Surrogate-model predictions

1. α-germanium, substitutional C complexed with substitutional Te: ML-HSE06 hybrid DFT (remark: shallow levels aren't counted) transition level below conduction band (+2/+1) 0.38 eV
2. Cu2O (Pn-3m), F on O's site next to interstitial F: estimated HSE06 hybrid DFT binding energy (positive if they attract) (F_O(+1) + F_i(-1) → F_O–F_i(0)) 1.6 eV
3. GaP (F-43m), Ni migration by the interstitial mechanism, zinc-blende, charge +1: ML-estimated r2SCAN meta-GGA migration barrier 0.38 eV
4. silicon dioxide (P3_221, no. 154), Br_i diffusion, α-quartz, q=+1: estimated r2SCAN meta-GGA migration barrier 0.4 eV
5. rutile germanium oxide, Li-on-Ge substitution complexed with the Cl interstitial: ML-predicted HSE06 hybrid DFT (remark: shallow levels aren't counted) transition level above valence band (+1/0) 0.59 eV
6. zinc telluride (F-43m, no. 216), Sn_i diffusion, zinc-blende, q=0: estimated HSE06 hybrid DFT migration barrier 0.66 eV
7. SiC (P63mc), Zn migration by the vacancy mechanism, 4H, on C's site, paired with a vacancy of C, charge -4: ML-HSE06 hybrid DFT migration barrier 4.24 eV
8. gallium(III) arsenide (F-43m, no. 216), C_i diffusion, zinc-blende, q=-2: estimated r2SCAN meta-GGA migration barrier 1.02 eV
9. β-Ga2O3 (C2/m), Ag on Ga's site next to a vacancy of O: ML-predicted HSE06 hybrid DFT binding energy (positive if they attract) (between neutral defects) 4.73 eV
10. wurtzite gallium(III) nitride (P6_3mc, no. 186), Be-on-Ga substitution complexed with a Na-on-Ga substitution: ML-HSE06 hybrid DFT (remark: shallow levels aren't counted) transition level above valence band (-2/-3) 2 eV
11. InGaZnO4 (P2/m), Ge on In's site next to Sn on Ga's site, an ordered alloy: ML-predicted HSE06 hybrid DFT binding energy (positive if they attract) (between neutral defects) -0.29 eV
12. polar orthorhombic hafnium dioxide (Pca2_1, no. 29), Lu-on-Hf substitution complexed with the Mn interstitial: ML-predicted HSE06 hybrid DFT binding energy (positive if they attract) (Lu_Hf(-1) + Mn_i(-2) → Lu_Hf–Mn_i(-3)) -0.04 eV
13. B3 aluminum arsenide, Hf-on-Al substitution complexed with an O-on-As substitution: ML-estimated HSE06 hybrid DFT (remark: shallow levels aren't counted) transition level above valence band (+2/0) 0.73 eV
14. bixbyite indium sesquioxide (Ia-3, no. 206), Si-on-In substitution complexed with an Y-on-In substitution: estimated HSE06 hybrid DFT binding energy (positive if they attract) (Fermi level at mid-gap) 0.19 eV
15. wurtzite aluminum nitride, Re-on-Al substitution complexed with a W-on-Al substitution: ML-predicted HSE06 hybrid DFT binding energy (positive if they attract) (Re_Al(0) + W_Al(0) → Re_Al–W_Al(0)) 0.94 eV
16. diamond cubic silicon, substitutional Pd complexed with substitutional Pd: ML-predicted HSE06 hybrid DFT binding energy (positive if they attract) (Pd_Si(-1) + Pd_Si(-1) → Pd_Si–Pd_Si(-2)) 1.04 eV
17. sapphire (aluminium oxide), N-on-O substitution complexed with a Sn-on-Al substitution: ML-HSE06 hybrid DFT (remark: shallow levels aren't counted) transition level below conduction band (0/-2) 1.47 eV
18. zinc-blende indium(III) phosphide (F-43m, no. 216), As-on-In substitution complexed with a Fe-on-In substitution: ML-predicted HSE06 hybrid DFT (remark: shallow levels aren't counted) transition level above valence band (+2/+1) 0.15 eV
19. nickel monosilicide (Pnma, no. 62), H_i diffusion, orthorhombic: ML-estimated r2SCAN meta-GGA migration barrier 0.51 eV
20. rutile SnO2 (P42/mnm), Ga on Sn's site next to P on O's site: estimated HSE06 hybrid DFT (remark: shallow levels aren't counted) transition level below conduction band (+2/0) 0.66 eV
21. cubic diamond (carbon), substitutional P complexed with the Li interstitial: surrogate HSE06 hybrid DFT binding energy (positive if they attract) (between neutral defects) 2.61 eV
22. h-boron nitride, La-on-B substitution complexed with a Na-on-B substitution: surrogate HSE06 hybrid DFT (remark: shallow levels aren't counted) transition level above valence band (-1/-2) 3.39 eV
23. rhombohedral lanthanum aluminum oxide, Cl-on-O substitution complexed with the Ni interstitial: ML-HSE06 hybrid DFT (remark: shallow levels aren't counted) transition level above valence band (+4/+3) 0.78 eV
24. hexagonal lanthanum(III) oxide (P-3m1, no. 164), Ge-on-La substitution complexed with a S-on-O substitution: ML-predicted HSE06 hybrid DFT binding energy (positive if they attract) (Ge_La(-1) + S_O(0) → Ge_La–S_O(-1)) 1.13 eV
25. cubic cadmium telluride, Mg-on-Cd substitution complexed with a Si-on-Cd substitution: ML-estimated HSE06 hybrid DFT (remark: shallow levels aren't counted) transition level above valence band (+2/0) 1.3 eV
26. MgO (Fm-3m), Sn on Mg's site next to a vacancy of O: ML-predicted HSE06 hybrid DFT binding energy (positive if they attract) (Sn_Mg(0) + v_O(0) → Sn_Mg–v_O(0)) 1.4 eV
27. beta-silicon nitride, Na-on-Si substitution complexed with a P-on-Si substitution: surrogate HSE06 hybrid DFT binding energy (positive if they attract) (Fermi level at the conduction band's bottom) -2.02 eV